Q: What does ML-r²SCAN+U+rVV10 give for CoC8O4I4·4H2O in P-1, #2?
A: The average electron effective mass is 4.2 m_0.

Q: What does ML-r²SCAN+rVV10 give for Lu(VO3)(OH)2 in P21, #4?
A: The average electron effective mass is 5.1 m_0.

Q: What does ML-DFT (r2SCAN) give for Na3BeGaPt2S6 in P2/m, #10?
A: The average electron effective mass is 0.52 m_0.

Q: What does ML-DFT (r2SCAN) give for LiZn(SO4)F in C2/m, #12?
A: The average electron effective mass is 0.55 m_0.

Task: estimate the ML-r²SCAN+U result for SrCrO3 in C2221, #20.
Answer: average electron effective mass 8.9 m_0

Q: What does ML-DFT (r2SCAN) give for Y3O3Se in R-3, #148?
A: The average electron effective mass is 0.67 m_0.

Task: estimate the ML-DFT (r2SCAN) result for Ru6SeS10O in P1, #1.
Answer: average electron effective mass 0.61 m_0

Q: What does ML-r²SCAN+U give for MnAs3O9 in C2221?
A: The average electron effective mass is 3.3 m_0.

Q: What does ML-DFT (r2SCAN) give for Sr2GeO4 in P21/c, #14?
A: The average electron effective mass is 0.42 m_0.

Task: estimate the ML-DFT (r2SCAN) result for Ca2Nb2O7 in C2/m.
Answer: average electron effective mass 3.7 m_0

Task: estimate the ML-r²SCAN+rVV10 result for Cs4ZnTe5 in C2/c, #15.
Answer: average electron effective mass 0.84 m_0

Task: estimate the ML-r²SCAN+rVV10 result for Tl2AgTaS4 in P21/c.
Answer: average electron effective mass 1.36 m_0

Q: What does ML-HSE06 with spin-orbit coupling where it matters, over all directions give for InSiSSe in R3m?
A: The average electron effective mass is 0.41 m_0.

Q: What does ML-DFT (r2SCAN) give for Cs3(HAsO4)(H2AsO4) in Cm?
A: The average electron effective mass is 0.51 m_0.

Q: What does ML-DFT (r2SCAN) give for CaMg3Zn3RhF24 in R-3, #148?
A: The average electron effective mass is 17.7 m_0.

Q: What does ML-DFT (r2SCAN) give for Sr2ZrSnN4 in P2/m, #10?
A: The average electron effective mass is 0.36 m_0.

Q: What does ML-r²SCAN+rVV10 give for C12H8Cu2N4S3 in P2/c, #13?
A: The average electron effective mass is 4.4 m_0.

Task: estimate the ML-DFT (r2SCAN) result for LaVPoO6 in P312.
Answer: average electron effective mass 2.8 m_0

Q: What does ML-DFT (r2SCAN) give for CsVO(SO4)2 in P212121, #19?
A: The average electron effective mass is 4.5 m_0.

Task: estimate the ML-r²SCAN+rVV10 result for Se5H3CoN8NaO2 in C2/c, #15.
Answer: average electron effective mass 13.5 m_0

Task: estimate the ML-r²SCAN+U result for Li5Ni6OF15 in P1, #1.
Answer: average electron effective mass 19.2 m_0

Task: estimate the ML-DFT (r2SCAN) result for Gd3Lu2ZrO9 in Pn-3, #201.
Answer: average electron effective mass 1.69 m_0

Q: What does ML-DFT (r2SCAN) give for Rb2MgAuAs in Cmcm?
A: The average electron effective mass is 0.36 m_0.

Q: What does ML-DFT (r2SCAN) give for NdV7O19 in P-6c2, #188?
A: The average electron effective mass is 4.9 m_0.

Task: estimate the ML-r²SCAN+U result for Be2Sr6SnTi7O22 in P-31c.
Answer: average electron effective mass 1.57 m_0

Task: estimate the ML-r²SCAN+U result for K2MnZn2CrBF16 in P-1, #2.
Answer: average electron effective mass 12.0 m_0

Task: estimate the ML-r²SCAN+rVV10 result for Na4Sr3Mn2In2P6 in P-1, #2.
Answer: average electron effective mass 1.36 m_0

Task: estimate the ML-r²SCAN+rVV10 result for K5Rb6Lu3ReCl24 in P-1, #2.
Answer: average electron effective mass 20.2 m_0

Q: What does ML-r²SCAN+rVV10 give for C7H6AgNO2 in Pna21, #33?
A: The average electron effective mass is 4.0 m_0.

Q: What does ML-DFT (r2SCAN) give for C12H9ClN4O3 in Cc, #9?
A: The average electron effective mass is 8.8 m_0.

Task: estimate the ML-DFT (r2SCAN) result for RbEu3F10 in Fm-3m.
Answer: average electron effective mass 31 m_0

Task: estimate the ML-DFT (r2SCAN) result for NbVOs2Sb2 in Pm.
Answer: average electron effective mass 0.36 m_0